Rough figures, taken from calculations and perturbed at random

We ran approximate DFT-HSE06 on N(i)–N(i) in m-hafnium oxide (remark: N_i can rearrange into a lower defect) and found that its E_b (neutral pair from neutral constituents, positive if bound) is 3.16 eV.